Properties predicted by machine learning for real and hypothetical materials (not calculations).

We ran ML-r2SCAN on Ga2Zn2Y [I4/mmm, tetragonal] and found that its intraband plasma frequency is 5.26 eV. When orthorhombic SrHfO3(001) covered by cubic Li(110), lattice match 3 is calculated with ML-r2SCAN+rVV10 (remark: this method failed a lab check), the ideal work of separation (W_sep) is 1.29 J/m^2. We ran ML-r2SCAN on ZnMnU2HfN2 [P4/mmm, tetragonal] and found that its G is 83 GPa. We ran ML-r2SCAN+rVV10 on an Ac2O3(010) slab [P21/c, monoclinic] and found that its E_vac − E_VBM is 4.18 eV. When a Mg3Tc electrode on a-SiO2 is calculated with ML-r2SCAN (remark: a learned potential made the glass; this method failed a lab check), the effective work function is 3.30 eV. When MgCaSrAsN [Cmc21, orthorhombic] is calculated with ML-HSE06, the electronic contribution to the dielectric constant is 6.73. When IrSn2 on InAs(110) is calculated with ML-r2SCAN with HSE06 band edges (remark: this method failed a lab check), the Schottky barrier to the conduction band is -0.35 eV. We ran ML-r2SCAN on Zn dissolved in Co (hcp) at 400 K and found that its grain-boundary segregation free energy ΔG_seg is -0.14 eV. We ran ML-r2SCAN+rVV10 on Ga2Mg2Te5 [P-3m1, trigonal] and found that its lattice contribution to the thermal conductivity at room temperature (directional average, single isotope per element, r2SCAN + BTE) is 2.73 W/m-K. We ran ML-r2SCAN, quasi-harmonic to first order on Hf2ThO6 [Pbcn, orthorhombic] and found that its mean linear thermal expansion coefficient at room temperature from r2SCAN is 5.5 ppm/K. When ZnPt3Y2Ge4 [P-4m2, tetragonal] is calculated with ML-r2SCAN, the formation energy from the elements is -0.85 eV atom⁻¹. When a WZnMg5O9(11-2) slab [C2/m, monoclinic] is calculated with ML-r2SCAN, the surface energy γ is 1.09 J/m^2. We ran ML-HSE06 on Sr on Ag's site in AgNiSbS3 [P212121] (remark: further charges may be stable) and found that its (+1/0) charge transition level above the VBM is 1.48 eV. When In3PdLi3O8 [R-3m, rhombohedral] is calculated with ML-HSE06, the estimated E_gap is 3.40 eV. When Cu3InS4 [I-42m] is calculated with ML-r2SCAN+rVV10, the B0 is 86 GPa. When TaMnBa2Se6 [Fm-3m, cubic] is calculated with ML-r2SCAN, the intraband plasma frequency is 2.21 eV. We ran ML-PBEsol on a ZrCaN2(001) slab [P4/nmm, tetragonal] and found that its E_vac − E_VBM is 3.12 eV. When Rh25Cu6La12 [C2, monoclinic] is calculated with ML-r2SCAN+U, the B0 is 133 GPa. We ran ML-r2SCAN+rVV10 with HSE06 band edges on Pd(001)/Al2O3(0001) (corundum structure) and found that its Schottky barrier to the conduction band is 5.66 eV. We ran ML-r2SCAN+rVV10 on a-Ga32Ge6S9Se53 (remark: a learned potential made the glass) and found that its gravimetric density is 4.53 g/cm^3. When Ni2Si on GaN(10-10) is calculated with ML-r2SCAN with HSE06 band edges (remark: this method failed a lab check), the Schottky barrier to the conduction band is 0.95 eV. We ran ML-HSE06 on Ni on Zn's site in Zn2Ge2SbP3 [Cc] (remark: further charges may be stable) and found that its (0/-1) charge transition level above the VBM is 0.63 eV. When tetragonal MgTa2O6(100) deposited on tetragonal CdSnAs2(110) is calculated with ML-r2SCAN+rVV10 with HSE06 band edges, the valence band discontinuity ΔEv (positive if higher in MgTa2O6) is -3.32 eV. When a-SiO2-CaO-Al2O3-B2O3 (29.5 mol% CaO, 7.4 mol% Al2O3 and 6.2 mol% B2O3, balance SiO2) is calculated with ML-r2SCAN+rVV10 (remark: a learned potential made the glass), the formation energy relative to the pure elements is -3.08 eV atom⁻¹.